# Values estimated by a neural network for real and hypothetical materials

When amorphous Pt63Si37 oxynitride with 35% N is calculated with ML-r²SCAN with HSE06's shift (remark: a learned potential made the glass; this method failed a lab check), the predicted Tauc gap is 3.09 eV.
When a vacant S site in Tl3VS4 in I-43m is calculated with ML-r²SCAN+rVV10 with HSE06 band edges (remark: further charges may be stable), the transition level above valence band (+1/0) is 1.71 eV.